Task: estimate the ML-DFT-r2SCAN result for In(HCO₂)₃ (space group No. 160) (remark: without LO-TO splitting).
Answer: highest Γ-point phonon frequency 3191 cm^-1

Task: estimate the ML-r2SCAN+rVV10 result for Ac and Cs on each other's sites in Cs2CeAc2S6 (space group C2/m) (charge: 0).
Answer: formation energy of a pair of neighbouring anti-site defects 1.45 eV

Task: estimate the ML-r2SCAN+rVV10 with HSE06 band edges result for CaZnF₄(101) on Pb₃O₄(100).
Answer: VBM of CaZnF₄ relative to Pb₃O₄ -3.06 eV

Task: estimate the ML-r2SCAN+rVV10 with HSE06 band edges result for H at an interstitial site in S₂Ti (space group No. 164) (at the chemical potential limit most favorable to the defect) (remark: further charges may be stable).
Answer: formation energy for EF in the middle of the band gap 0.80 eV

Q: What does ML-DFT-r2SCAN give for CaGe₄O₉ (space group No. 150)?
A: The direction-averaged coefficient of linear thermal expansion (CLTE) at 300 K is 6.1 ppm/K.

Task: estimate the ML-r2SCAN+rVV10 with HSE06 band edges result for LiF(100) on CuGaS₂(110).
Answer: VBM of LiF relative to CuGaS₂ -4.79 eV

Task: estimate the ML-r2SCAN+U result for FeS₆V₂ (space group No. 1).
Answer: estimated band gap 0.32 eV

Q: What does ML-DFT-r2SCAN give for a Ni₃Al electrode on a-ZrO₂ (remark: a learned potential made the glass)?
A: The unrelaxed W_sep is 2.04 J/m^2.

Task: estimate the ML-r2SCAN+rVV10 result for the LaSe₂S homobilayer (remark: this method failed a lab check).
Answer: W_sep 0.364 J/m^2

Q: What does ML-r2SCAN with HSE06 band edges give for Pd incorporated on the Sn sublattice in O₂Sn (space group No. 136) (remark: further charges may be stable)?
A: The transition level ε(0/1−) measured from the VBM is 2.77 eV.

Q: What does an ML model of a learned potential give for Ge₀.₁₄Si₀.₁₁As₀.₀₆S₀.₆₉ glass?
A: The ρ_mass is 2.14 g/cm³.

Q: What does ML-r2SCAN with HSE06 band edges give for Ta incorporated on the O sublattice in Ga₂O₃ (space group No. 12) (remark: further charges may be stable)?
A: The transition level ε(1+/0) measured from the VBM is 3.49 eV.